formula  symmetry  system  method  remark  result
I4/mmm MoSi2(001) on top of F-43m HoAuSn(100)  -  -  ML-r2SCAN+rVV10 with HSE06 band edges  this method failed a lab check; 4f levels left out  electron barrier 0.15 eV
Ti-Ta-Nb compound Ti3TaNb  No. 160  (20-25) surface plane  an ML model of the study of adsorption in HSE06 (starting from r2SCAN's structures)  -  adsorption energy of O by HSE06 -3.29 eV
junction between In0.5625Al0.4375As0.875P0.125 and In0.3125Al0.625Ga0.0625P grown on InP(110)  -  -  ML-HSE06 with spin–orbit coupling  this method failed a lab check  electron barrier from the first layer into the second 0.03 eV
AlPSe2S2  No. 1  -  ML-r2SCAN, without spin-orbit coupling, over all directions  -  electron effective mass 0.79 electron masses
amorphous Be0.9Ge0.1O1.1/GaN gate stack  -  -  ML-r2SCAN with hybrid band edges  a learned potential made the glass; this method failed a lab check  electron barrier 2.59 eV
Zr2AlMo  Amm2  -  ML-r2SCAN meta-GGA  -  phonon-limited resistivity at 300 K 57 μΩ cm
non-crystalline 43SnO2·36SrO·21ZnO  -  -  ML-r2SCAN+rVV10  a learned potential made the glass  Young's modulus 84 GPa
Y in Au at 500 K  -  -  ML-r2SCAN meta-GGA  -  free energy of segregation to grain boundaries -0.46 eV
junction between CaxPb1−xHfO3 (x = 0.5) and KNbO3 grown on BiScO3(001)  -  -  an ML model of a dielectric-dependent hybrid with spin–orbit coupling  this method failed a lab check  electron barrier from the first layer into the second -2.43 eV
yttrium sulfide (Y2S3)  No. 70  V_S defect, Δμ at the growth limit of lowest defect ΔH_f  ML-r2SCAN+rVV10 with HSE06 band edges  further charges may be stable  formation energy with Fermi level in mid gap 0.52 eV
non-crystalline Al0.52Si0.48O1.223N0.345  -  -  ML-r2SCAN meta-GGA  a learned potential made the glass  formation energy -2.54 eV/atom
In2AsP  No. 160  P_In defect  ML-DD-RSH-CAM  further charges may be stable  transition level above valence band (0/-1) 1.32 eV
Ge2TeS  No. 166  -  ML-r2SCAN+rVV10  -  shear modulus 44.0 GPa
non-crystalline 71ZrO2·29SrO  -  -  ML-r2SCAN meta-GGA  a learned potential made the glass  static dielectric constant 19.5
calcium tin telluride (CaSnTe2)  No. 166  neutral V_Te defect, at the Te-rich extreme  ML-r2SCAN meta-GGA  -  formation energy 3.09 eV
Cu(111) on NaF(001) (rock salt structure)  -  -  ML-r2SCAN+rVV10 with HSE06 band edges  -  electron barrier 4.31 eV